amorphous boron silicon niobium oxynitride (B0.36Si0.34Nb0.3O1.507N0.309) was studied in ML-r2SCAN with HSE06's shift (remark: a learned potential made the glass; this method failed a lab check), where its estimated Tauc optical gap equals 3.9 eV.
rhombohedral RbNdSe2 (10-14) on a tetragonal Cu2HgSiTe4 (001) substrate was studied in ML-r2SCAN+rVV10 with HSE06 band edges (remark: 4f levels left out), where its VBO (RbNdSe2 relative to Cu2HgSiTe4) equals -1.0 eV.
A S dopant on an As site in As2 Mg1 in I4_122 was studied in ML-r2SCAN with HSE06 band edges (remark: further charges may be stable), where its (+1/0) CTL above the VBM equals 1.2 eV.
a Ru (0001) coating on Ca-ended CaTiO3 (010) (orthorhombic perovskite structure) was studied in ML-r2SCAN+rVV10 with HSE06 band edges, where its n-type barrier height equals 1.1 eV.
amorphous Si85Cu12Sb3 oxide was studied in ML-r2SCAN+rVV10 (remark: a learned potential made the glass), where its ρ equals 2.5 g/cc.
Within ML-PBEsol, the Al3 In1 N1 (111) surface in Pm-3m is found to have a vacuum work function of 4.2 eV.
Ag1 F4 Mn1 in P2_1/c (for T = 300 K) was studied in ML-r2SCAN+U, where its phonon thermal conductivity of the isotopically pure crystal equals 1.2 W/mK.
Within ML-r2SCAN+rVV10, rhombohedral CuGaO2 (01-12)/tetragonal RbAlF4 (001) (remark: this method failed a lab check) is found to have an ideal work of separation (W_sep) of 0.2 J m-2.